Rough figures, taken from calculations and perturbed at random

{"compound": "InGaZnO4", "space_group": "P2/m", "system": "Ga on Zn's site next to Hf on In's site, an ordered alloy", "method": "approximate HSE06 hybrid DFT", "association energy (> 0 is attractive) for neutral pair from neutral constituents [eV]": -0.35}
{"compound": "zinc-blende ZnSe", "space_group": "F-43m", "system": "In–Li complex (In_Zn–Li_Zn)", "method": "approximate HSE06 hybrid DFT", "association energy (> 0 is attractive) for (In_Zn-Li_Zn)^0 formed from In_Zn^+1 + Li_Zn^-1 [eV]": 0.34}
{"compound": "Cu2O", "space_group": "Pn-3m", "system": "interstitial B (B_i) diffusion, cuprite, q=-1", "method": "approximate r2SCAN meta-GGA", "remark": "The program warned of excitonic_instability at the lowest form or on the highest hop, so an electronic state may not be the lowest; The lowest form's or the saddle's largest moves, in the smaller cell and then in HSE06, add up to over 0.8 Å, so HSE06's value is less sure", "ΔE_m for 3D migration [eV]": 2}
{"compound": "GeO2", "space_group": "P3121", "system": "interstitial Cl (Cl_i) diffusion, α-quartz, q=+1", "method": "approximate r2SCAN meta-GGA", "migration energy (E_m) parallel to [0 0 1] [eV]": 1.21}
{"compound": "corundum (Al2O3)", "system": "Cl–Mg complex (Cl_O–Mg_Al)", "method": "approximate HSE06 hybrid DFT", "association energy (> 0 is attractive) for neutral pair from neutral constituents [eV]": 8.29}
{"compound": "2H-AlN", "system": "Ge–vacancy complex (Ge_Al–v_Al)", "method": "approximate HSE06 hybrid DFT", "remark": "v_Al can rearrange into a lower defect", "association energy (> 0 is attractive) for (Ge_Al-v_Al)^+1 formed from Ge_Al^+1 + v_Al^0 [eV]": 0.17}
{"compound": "ZnTe", "space_group": "F-43m", "system": "Cl on Te's site next to Cl on Te's site", "method": "approximate HSE06 hybrid DFT", "remark": "the host may rearrange around Cl_Te–Cl_Te(0)", "transition level ε(+2/0) measured from the VBM [eV]": 1.2}
{"compound": "wurtzite GaN", "space_group": "P63mc", "system": "O on N's site next to O on N's site", "method": "approximate HSE06 hybrid DFT", "association energy (> 0 is attractive) for (O_N-O_N)^+2 formed from O_N^+1 + O_N^+1 [eV]": -0.21}
{"compound": "ZB InP", "system": "Be–Cd complex (Be_In–Cd_In)", "method": "approximate HSE06 hybrid DFT", "remark": "the host may rearrange around Be_In–Cd_In(0)", "association energy (> 0 is attractive) for (Be_In-Cd_In)^0 formed from Be_In^-1 + Cd_In^-1 + 2 h⁺ [eV]": 0.71}
{"compound": "4H-SiC", "space_group": "P63mc", "system": "B on C's site next to Be on Si's site", "method": "approximate HSE06 hybrid DFT", "remark": "B_C–Be_Si can rearrange into a lower defect", "association energy (> 0 is attractive) for (B_C-Be_Si)^-3 formed from B_C^-1 + Be_Si^-2 [eV]": -1.38}
{"compound": "ordered Hf0.5Zr0.5O2", "space_group": "Pc", "system": "Ta–H complex (Ta_Hf–H_i), an ordered alloy", "method": "approximate HSE06 hybrid DFT", "remark": "some electrons of Ta_Hf–H_i(-3) may be the host's own", "association energy (> 0 is attractive) for (Ta_Hf-H_i)^-3 formed from Ta_Hf^-2 + H_i^-1 [eV]": 0.61}
{"compound": "quartz (SiO2)", "space_group": "P3221", "system": "Zr–Li complex (Zr_Si–Li_i)", "method": "approximate HSE06 hybrid DFT", "remark": "the host may rearrange around Zr_Si–Li_i(-1); the host may rearrange around Li_i(-1)", "association energy (> 0 is attractive) for (Zr_Si-Li_i)^-1 formed from Zr_Si^0 + Li_i^-1 [eV]": 0.69}
{"compound": "m-HfO2", "system": "S–Ti complex (S_O–Ti_Hf)", "method": "approximate HSE06 hybrid DFT", "association energy (> 0 is attractive) for E_F at midgap [eV]": 0.43}
{"compound": "diamond cubic Si", "system": "In–S complex (In_Si–S_Si)", "method": "approximate HSE06 hybrid DFT", "association energy (> 0 is attractive) for (In_Si-S_Si)^0 formed from In_Si^-1 + S_Si^+1 [eV]": 1.01}
{"compound": "monoclinic Ga2O3", "system": "Hf–O complex (Hf_Ga–O_i)", "method": "approximate HSE06 hybrid DFT", "transition level ε(+2/+1) measured from the VBM [eV]": 0.87}
{"compound": "AlLaO3", "space_group": "R-3c", "system": "interstitial B (B_i) diffusion, rhombohedral, q=+3", "method": "approximate r2SCAN meta-GGA", "2D migration barrier in the (0 0 1) plane [eV]": 1.79}
{"compound": "h-BN", "space_group": "P63/mmc", "system": "Be on B's site next to C on B's site", "method": "approximate HSE06 hybrid DFT", "association energy (> 0 is attractive) for neutral pair from neutral constituents [eV]": 4.5}
{"compound": "NiSi2", "space_group": "Fm-3m", "system": "F migration by the interstitial mechanism, fluorite-type", "method": "approximate r2SCAN meta-GGA", "ΔE_m for 3D migration [eV]": 0.4}
{"compound": "diamond (C)", "system": "Al–O complex (Al_C–O_C)", "method": "approximate HSE06 hybrid DFT", "transition level ε(+1/0) measured from the VBM [eV]": 0.78}
{"compound": "ZrSiO4", "space_group": "I41/amd", "system": "diffusion of O-site F via O vacancies, zircon-type, q=+1", "method": "approximate r2SCAN meta-GGA", "remark": "At the highest saddle the closed shell isn't the lowest electronic state", "ΔE_m for 3D migration [eV]": 4.45}
{"compound": "zinc-blende GaAs", "space_group": "F-43m", "system": "Sn on Ga's site next to a vacancy of Ga", "method": "approximate HSE06 hybrid DFT", "remark": "Sn_Ga–v_Ga can rearrange into a lower defect; v_Ga can rearrange into a lower defect", "association energy (> 0 is attractive) for E_F at the VBM [eV]": -0.06}
{"compound": "MgO", "space_group": "Fm-3m", "system": "Al–Li complex (Al_Mg–Li_Mg)", "method": "approximate HSE06 hybrid DFT", "association energy (> 0 is attractive) for (Al_Mg-Li_Mg)^0 formed from Al_Mg^+1 + Li_Mg^-1 [eV]": 0.47}
{"compound": "molybdenite (MoS2)", "space_group": "P63/mmc", "system": "N–O complex (N_S–O_S)", "method": "approximate HSE06 hybrid DFT", "remark": "N_S–O_S(0) has its parts in two layers", "association energy (> 0 is attractive) for neutral pair from neutral constituents [eV]": -0.2}
{"compound": "bixbyite In2O3", "space_group": "Ia-3", "system": "F–F complex (F_i–F_i)", "method": "approximate HSE06 hybrid DFT", "remark": "F_i–F_i(+1) can rearrange into a lower defect; F_i–F_i can rearrange into a lower defect; F_i(+1) can rearrange into a lower defect; F_i can rearrange into a lower defect", "association energy (> 0 is attractive) for Fermi level at the host's own trapped hole's level [eV]": 0.01}
{"compound": "sinoite (Si2N2O)", "system": "C–vacancy complex (C_N–v_N)", "method": "approximate HSE06 hybrid DFT", "remark": "C_N–v_N can rearrange into a lower defect", "transition level ε(−1/−2) measured from the VBM [eV]": 4.33}
{"compound": "tetragonal TiSrO3", "system": "La–vacancy complex (La_Sr–v_Ti)", "method": "approximate HSE06 hybrid DFT", "remark": "sensitive to the host's soft mode; the perfect host can distort, which the reference lacks; the host may rearrange around La_Sr–v_Ti(+1); La_Sr–v_Ti can rearrange into a lower defect; the host may rearrange around v_Ti(0); v_Ti can rearrange into a lower defect", "association energy (> 0 is attractive) for Fermi level at the host's own trapped hole's level [eV]": -0.01}
{"compound": "AlAs", "space_group": "F-43m", "system": "Sn migration by the vacancy mechanism, zinc-blende, on Al's site, paired with a vacancy of Al, charge -2", "method": "approximate HSE06 hybrid DFT", "ΔE_m for 3D migration [eV]": 1.64}
{"compound": "Y2O3", "space_group": "Ia-3", "system": "diffusion of Y-site Ti via Y vacancies, bixbyite, q=-2", "method": "approximate r2SCAN meta-GGA", "ΔE_m for 3D migration [eV]": 2.77}
{"compound": "HfSiO4", "space_group": "I41/amd", "system": "interstitial S (S_i) diffusion, zircon-type, q=+2", "method": "approximate r2SCAN meta-GGA", "migration energy (E_m) parallel to [0 0 1] [eV]": 1.31}
{"compound": "α-Ge", "system": "Sb–H complex (Sb_Ge–H_i)", "method": "approximate HSE06 hybrid DFT", "association energy (> 0 is attractive) for E_F at midgap [eV]": 0.84}
{"compound": "zinc-blende Si0.5Ge0.5", "space_group": "F-43m", "system": "B–Sb complex (B_Ge–Sb_Si), an ordered alloy", "method": "approximate HSE06 hybrid DFT", "association energy (> 0 is attractive) for (B_Ge-Sb_Si)^0 formed from B_Ge^-1 + Sb_Si^+1 [eV]": 0.37}
{"compound": "monoclinic ZrO2", "space_group": "P21/c", "system": "Cl on O's site next to Y on Zr's site", "method": "approximate HSE06 hybrid DFT", "remark": "the host may rearrange around Cl_O–Y_Zr(+2)", "transition level ε(+2/0) measured down from the CBM [eV]": 4.91}